{"formula": "Hf7TiO16", "sg": "Fm-3m", "case": "Nb on Hf's site, in the growth that favours it most", "xc": "ML-r²SCAN with HSE06 band edges", "remark": "further charges may be stable", "formation energy with the Fermi level at midgap [eV]": -0.01}
{"formula": "CaS(100) [Fm-3m] with a Mn2Au(110) [I4/mmm] overlayer", "xc": "ML-r²SCAN+rVV10", "remark": "this method failed a lab check", "ideal work of separation [J m-2]": 0.89}
{"formula": "Ba3CaPa2O9", "sg": "No. 164", "xc": "ML-r2SCAN", "formation energy per atom [eV/atom]": -3.55}
{"formula": "Rb2Sr3Mo3Re2O20", "sg": "I-4", "xc": "ML-HSE06", "predicted energy band gap [eV]": 4.49}
{"formula": "a-P0.96B0.04OxNy (N/(N+O) = 0.05)", "xc": "ML-r²SCAN+rVV10", "remark": "a learned potential made the glass", "mass per unit volume [g/cm^3]": 2.56}
{"formula": "K(110) on a baddeleyite-type HfO2(111) substrate", "xc": "ML-r²SCAN+rVV10 with HSE06 band edges", "n-SBH [eV]": 0.57}
{"formula": "La0.5Y0.5ScO3/Ba0.5Ca0.5TiO3 on Ba0.5Sr0.5Zr0.25Ti0.75O3(001)", "xc": "an ML model of a dielectric-dependent hybrid+SOC", "remark": "this method failed a lab check", "conduction band step from La0.5Y0.5ScO3 to Ba0.5Ca0.5TiO3 [eV]": -2.77}
{"formula": "Al11Fe5Co14Si8", "sg": "No. 63", "xc": "ML-r2SCAN", "G [GPa]": 128}